Machine-learning estimates, not calculations

PdSb2(110) on top of Cr3Si(110)
functional: estimated r2SCAN+rVV10
work of separation: 3.8 J/m²